Values estimated by a neural network (not first-principles results).

| Compound | Symmetry | System | Theory | Median free path (heat carriers) [nm] |
|---|---|---|---|---|
| orthorhombic RbAuSe | Cmcm, #63 | temperature: 300 K | ML-r²SCAN+rVV10 | 6.7 |
| orthorhombic Pr6Nd6C2S7O7 | Fdd2, #43 | temperature: 300 K | ML-r2SCAN | 27.6 |
| monoclinic Ba3Ge4I2 | C2/c, #15 | temperature: 300 K | ML-r²SCAN+rVV10 | 15.1 |
| orthorhombic YInS3 | P212121, #19 | temperature: 300 K | ML-r2SCAN | 20.8 |
| tetragonal Ba8YSc3U4O24 | I4/m, #87 | temperature: 300 K | ML-r²SCAN+U | 14.8 |
| tetragonal BeGa2Se4 | I-4, #82 | temperature: 300 K | ML-r²SCAN+rVV10 | 110 |
| cubic KInCr4Se8 | F-43m, #216 | temperature: 300 K | ML-r2SCAN | 43 |
| trigonal SrCa2F6 | P-31m, #162 | temperature: 300 K | ML-r2SCAN | 12.6 |
| tetragonal SiCl4 | I4/mmm, #139 | temperature: 300 K | ML-r²SCAN+rVV10 | 5.0 |
| NdAsSe | P21/m | at 300 K | ML-r²SCAN+rVV10 | 21.8 |
| triclinic InPSe2S2 | P-1, #2 | temperature: 300 K | ML-r²SCAN+rVV10 | 40 |
| monoclinic CsYGeS3 | P21/m, #11 | temperature: 300 K | ML-r²SCAN+rVV10 | 14.1 |